| Formula | Space group | Functional | Result |
|---|---|---|---|
| RhPd9CoZn11Ti | Pmm2 | ML-r2SCAN meta-GGA | plasma frequency 3.4 eV |
| 1L-SnSe2 supported on TiTe2 | - | ML-r2SCAN+rVV10 | unrelaxed work of separation 0.3 J/m² |